# Surrogate-model predictions for possibly hypothetical materials (not simulated directly)

When Ca4Ag2P [I4/mmm] is calculated with ML-r2SCAN, the mean interband ε2 from 800 to 2500 nm is 17.5.